Values estimated by a neural network for possibly hypothetical materials:

Calculations on crystalline PtRuC2 on amorphous HfO2 with 4.5 O/nm² between them with ML-DFT (r2SCAN) (remark: a learned potential made the glass; this method failed a lab check) yield an effective work function of 4.7 eV.